Calculated results with some random noise added

## WS2, +1 state of Co atom at an interstitial site, bulk 2H, unpaired electrons: 2
approximate r2SCAN results
migration energy (within the (0 0 1) plane): 0.87 eV

## Sc2O3, N_O + V_O complex with charge -1, bixbyite
approximate HSE06 results
migration barrier (in all three dimensions): 3.08 eV

## BAs, +1 state of Al on interstitial sites, zinc-blende
approximate r2SCAN results
remark: In r2SCAN a form with the displaced host atom further from the guest, or the host further rearranged, lies up to 0.7 eV below the lowest compact form
rate-limiting migration barrier (in all three dimensions): 1.29 eV

## zinc-blende ZnS, Cl_S with a neighbouring V_S [+1]
approximate r2SCAN results
kinetic barrier to long-range diffusion (in all three dimensions): 3.03 eV

## ZrO2 [P21/c], indium hopping via vacancies, monoclinic, on Zr's site, paired with a vacancy of Zr, charge -5
approximate r2SCAN results
remark: The guest and the vacancy have formal charges of one sign, so they may repel, and be kept together only by the definition
energy barrier for diffusion (excluding formation) (along [0 0 1]): 2.27 eV

## rhombohedral YOF, interstitial W with charge +6
approximate r2SCAN results
remark: r2SCAN's barrier changed by -1.82 eV from the smaller supercell to the larger, so it may not be converged in the cell's size; In r2SCAN another form that isn't compact lies up to 0.2 eV below the one that the barrier counts from; In r2SCAN the search met a form with two or more host atoms on other elements' sites, 4.0 eV under the path's top; The r2SCAN search in 96 sites also met a path whose top is at only about 1.3 eV; The lowest form's or the saddle's largest moves, in the smaller cell and then in HSE06, add up to over 0.8 Å, so HSE06's value is less sure
migration energy (within the (0 0 1) plane): 1.59 eV